Output of a DFT surrogate for real and hypothetical materials (not calculations).

ML-r2SCAN+rVV10 with HSE06 band edges gives I4/mmm MoSi2(001) on Fm-3m ScN(100) (remark: this method failed a lab check) an electron barrier of -0.04 eV.
ML-r2SCAN+rVV10 with HSE06 band edges gives Re(0001) [P6$_{3}$/mmc]/GeS$_{2}$(001) [P2$_{1}$/c] (remark: this method failed a lab check) an electron barrier of 1.65 eV.
ML-r2SCAN+rVV10 with HSE06 band edges predicts that Dy(0001) [P6$_{3}$/mmc]/AlN(10$\bar{1}$0) [P6$_{3}$mc] (remark: this method failed a lab check; 4f levels left out) has an electron barrier of 2.32 eV.
ML-r2SCAN+rVV10 with HSE06 band edges gives TiB$_{2}$(10$\bar{1}$1) [P6/mmm]/MgO(100) [Fm$\bar{3}$m], coincidence cell 2 (remark: this method failed a lab check) an electron barrier of 3.35 eV.
ML-r2SCAN+rVV10 with HSE06 band edges predicts that WN(10$\bar{1}$0) [P$\bar{6}$m2]/LiCl(100) [Fm$\bar{3}$m] (remark: this method failed a lab check) has an electron barrier of 4.96 eV.
ML-r2SCAN+rVV10 with HSE06 band edges gives ZrB$_{12}$(100) [Fm$\bar{3}$m]/MgCl$_{2}$(0001) [P$\bar{3}$m1] (remark: this method failed a lab check) an electron barrier of 1.95 eV.
ML-r2SCAN+rVV10 with HSE06 band edges gives Cmcm Y3Ge4(001) on P21/c La2SiO5(10-1) (remark: this method failed a lab check) an electron barrier of 1.86 eV.
ML-r2SCAN+rVV10 with HSE06 band edges gives Pt$_{2}$Si(100) [I4/mmm]/Bi$_{2}$Te$_{3}$(0001) [R$\bar{3}$m] (remark: this method failed a lab check) an electron barrier of -0.67 eV.
ML-r2SCAN+rVV10 with HSE06 band edges predicts that NbSe$_{2}$(0001) [P6$_{3}$/mmc]/AlN(11$\bar{2}$0) [P6$_{3}$mc] (remark: this method failed a lab check) has an electron barrier of 4.21 eV.
ML-r2SCAN+rVV10 with HSE06 band edges gives ScAl$_{3}$(100) [Pm$\bar{3}$m]/AlGaAs$_{2}$(100) [P$\bar{4}$m2] [zincblende (110)] (remark: this method failed a lab check) an electron barrier of 0.86 eV.
ML-r2SCAN+rVV10 with HSE06 band edges predicts that FePt(001) [P4/mmm]/Ba$_{2}$SnO$_{4}$(001) [I4/mmm] (remark: this method failed a lab check) has an electron barrier of 0.65 eV.
ML-r2SCAN+rVV10 with HSE06 band edges predicts that ZrRu(100) [Pm$\bar{3}$m]/Ba$_{3}$GeO(010) [Pnma] (remark: this method failed a lab check) has an electron barrier of 0.68 eV.